| Formula | Symmetry | Functional | Shear modulus [GPa] |
|---|---|---|---|
| tetragonal Al5In2Pd11Au2 | P4/nmm | ML-r2SCAN+rVV10 | 48.3 |